Task: estimate the ML-r2SCAN+rVV10 result for yttrium scandate (001) [Pnma] on top of thallium hexachloroplatinate (110) [Fm-3m], fit 2 (remark: this method failed a lab check).
Answer: work of separation 0.56 J/m2

Q: What does ML-r2SCAN+rVV10 give for tin (101) [I41/amd] on top of Ru3Si (11-1) [C2/m], fit 3 (remark: this method failed a lab check)?
A: The work of separation is 3.02 J/m2.